{"formula": "Sc2TaB6", "sg": "P6/mmm, #191", "xc": "ML-r²SCAN, quasi-harmonic to first order", "α_V/3 at room temperature (r2SCAN) [10⁻⁶/K]": 5.6}
{"formula": "Sc3AlZn30Ag4Rh2", "sg": "Pnma, #62", "xc": "ML-r²SCAN, quasi-harmonic to first order", "α_V/3 at room temperature (r2SCAN) [10⁻⁶/K]": 17.9}
{"formula": "NFe3", "sg": "I4/mmm, #139", "xc": "ML-r²SCAN, quasi-harmonic to first order", "α_V/3 at room temperature (r2SCAN) [10⁻⁶/K]": 10.2}
{"formula": "ScBC", "sg": "Cmcm, #63", "xc": "ML-r²SCAN, quasi-harmonic to first order", "α_V/3 at room temperature (r2SCAN) [10⁻⁶/K]": 6.0}